# Predictions of a model fitted to DFT for known or invented materials

LuCuW2O8 (P2/c); ML-DFT-r2SCAN; maximum polar LO phonon wavenumber: 898 1/cm